Machine-learning estimates, not calculations

Formula & Functional & Remark & Work of separation per unit area [J/m²] \\
\hline
R-3m CuInO2(01-12) on Pmn21 Cu2ZnSiS4(110) & ML-estimated r2SCAN+rVV10 & - & 0.62 \\
Fm-3m Pd(100) on Fd-3m CoCr2O4(100) & ML-estimated r2SCAN+rVV10 & this method failed a lab check: work of separation & 1.71 \\
LaSe (100)/Ba$_{2}$BiSbO$_{6}$ (01-12) interface & ML-estimated r2SCAN+rVV10 & this method failed a lab check: work of separation & 1.09 \\
P4/mmm K2PtCl4(201) on Fm-3m Cs2PtCl6(100) & ML-estimated r2SCAN+rVV10 & - & 0.27 \\
Ti$_{3}$AlC (100)/ThCl$_{4}$ (001) interface & ML-estimated r2SCAN+rVV10 & this method failed a lab check: work of separation & 1 \\
Pt$_{2}$Ge$_{3}$ (001)/FePd (101) interface & ML-estimated r2SCAN+rVV10 & - & 2.64 \\
SrPd$_{2}$ (100)/Pt (110) interface & ML-estimated r2SCAN+rVV10 & - & 3.47 \\
Ti$_{2}$AlN (0001)/InS (101) interface & ML-estimated r2SCAN+rVV10 & this method failed a lab check: work of separation & 3.39 \\
Nb (110)/BP (100) interface & ML-estimated r2SCAN+rVV10 & this method failed a lab check: work of separation & 4.08 \\
Mo$_{5}$Si$_{3}$ (100)/TbN (100) interface & ML-estimated r2SCAN+rVV10 & this method failed a lab check: work of separation & 2.78 \\
Ia-3 AgSbF6(110) on R-3m RbLaSe2(10-14) & ML-estimated r2SCAN+rVV10 & - & 0.55 \\
bcc W (110)/Ti$_{2}$N (210) interface & ML-estimated r2SCAN+rVV10 & - & 4.48 \\